Estimates from a network trained on simulations for possibly hypothetical materials:

Formula, Space group, Case, Theory, Remark, Result
BaIrAuGa2, P4/mmm, -, ML-DFT-r2SCAN, -, αV/3 at 300 K 10.3 ppm/K
LaInAl3, P-3m1, -, ML-DFT-r2SCAN, -, intrinsic resistivity at 300 K 22.8 μΩ·cm
amorphous Si23S77, -, -, ML-DFT-HSE06, a learned potential made the glass, estimated band gap excluding tail states 3.70 eV
Sr (111)/Al-terminated 211 MAX-type V2AlC (0001) interface, -, -, ML-r2SCAN+rVV10, this method failed a lab check, W_sep 1.57 J m-2
As2S3(11-20) slab, P6_3cm, from the bulk band edges, ML-r2SCAN+rVV10, -, ionization energy 5.90 eV
C6H4BrNO3, P2_1/c, -, ML-r2SCAN+rVV10, -, estimated VBM–CBM gap 2.34 eV
Na7Ta4Sb2P2, Cmc2_1, -, ML-r2SCAN+rVV10, -, ΔEf -0.40 eV per atom
LaNb3O9, Cmcm, -, ML-r2SCAN+rVV10, -, bulk modulus 159 GPa
Rb3AsS3, P2_13, -, ML-r2SCAN and r2SCAN+rVV10, -, static relative permittivity 7.0
Ta14W2Sb, I4/mmm, -, ML-DFT-r2SCAN, -, ħω_p 4.45 eV
CeAuIn, P4/mbm, -, ML-DFT-r2SCAN, -, G 31.9 GPa
RbNaSe3, C2/c, -, ML-r2SCAN+rVV10, -, valence-band hole effective mass 2.05 m_e
Ca5Zn5Si6O22, R3m, -, ML-DFT-r2SCAN, -, optical permittivity ε_opt 2.87
crystalline Ta3SiN4/a-Al2O3, -, -, ML-DFT-r2SCAN, a learned potential made the glass, rigid work of separation 1.33 J m-2
Sr3TeS6, R-3, -, ML-DFT-r2SCAN, -, optical permittivity ε_opt 4.99
La5As4S(001) slab, I4/mmm, -, ML-r2SCAN+rVV10, -, electron work function 3.00 eV
amorphous Sb26Si20Te39Se15, -, -, ML-r2SCAN+D3, a learned potential made the glass, estimated band gap excluding tail states 1.30 eV
Mn6InNiAu2O15, Pm, "(110) surface, from the bulk band edges", ML-DFT-r2SCAN, -, ionization energy 5.57 eV
Ba3MgTaNbO9, P3m1, -, ML-DFT-r2SCAN, -, estimated VBM–CBM gap 3.51 eV
hexagonal BaAg5 (10-10)/monoclinic Ga2O3 (100), -, -, ML-r2SCAN+rVV10, this method failed a lab check, W_sep 0.97 J m-2
Ca5O4S, R-3m, Co at an interstitial site, "an ML model of the study of a defect (r2SCAN, against HSE06's band edges)", further charges may be stable, defect formation enthalpy at mid-gap EF under the growth conditions most favourable to the defect 3.78 eV
In0.1875Ga0.8125Sb/In0.75Al0.25As0.1875P0.8125 on GaAs(001), -, -, ML-HSE06 + spin-orbit coupling, this method failed a lab check, electron barrier from In0.1875Ga0.8125Sb into In0.75Al0.25As0.1875P0.8125 0.11 eV
RuPd5, P4/mmm, -, ML-DFT-r2SCAN, -, ħω_p 5.71 eV
tetragonal TeO2 (101) deposited on monoclinic Ag2SiS3 (001), -, -, ML-r2SCAN+rVV10 with HSE06 band edges, -, hole barrier from TeO2 into Ag2SiS3 -1.45 eV